# A fitted model's guesses (not simulated directly)

| Compound | Symmetry | Method | Im ε<sub>inter</sub> at ħω = 2 eV |
|---|---|---|---|
| cubic intermetallic NbIn<sub>5</sub>Bi<sub>2</sub> | Pm-3m, No. 221 | ML-r2SCAN+rVV10 | 27.5 |
| tetragonal intermetallic Mg<sub>2</sub>Zn<sub>3</sub>Ga | I4/mcm, No. 140 | ML-DFT-r2SCAN | 35.7 |
| La5BiTe4 | I4/mmm | ML-r2SCAN+rVV10 | 4.59 |
| tetragonal intermetallic Fe<sub>7</sub>Co<sub>6</sub>Pd<sub>14</sub>Au | I4/mmm, No. 139 | ML-DFT-r2SCAN | 24.0 |
| monoclinic Ga5 Sb1 Y6 | C2/m, No. 12 | ML-r2SCAN+rVV10 | 19.9 |
| hexagonal intermetallic ScBi<sub>5</sub> | P6/mmm, No. 191 | ML-DFT-r2SCAN | 28.7 |
| tetragonal yttrium iridium indium carbide Y<sub>2</sub>IrInC | P4/mmm, No. 123 | ML-DFT-r2SCAN | 14.1 |
| hexagonal Au5 Cu3 La6 Ru4 Sc12 | P-6m2, No. 187 | ML-DFT-r2SCAN | 18.8 |
| monoclinic lanthanum titanium niobium nitride LaTiNbN<sub>3</sub> | P2<sub>1</sub>/m, No. 11 | ML-DFT-r2SCAN | 10.3 |
| Sr2Pd3Zn4In | P-4m2 | ML-DFT-r2SCAN | 11.5 |
| trigonal Al12 Au1 Mn3 Ni4 Th1 | P-3m1, No. 164 | ML-DFT-r2SCAN | 21.6 |
| tetragonal intermetallic HfMo<sub>2</sub>Pd | P4mm, No. 99 | ML-DFT-r2SCAN | 30.9 |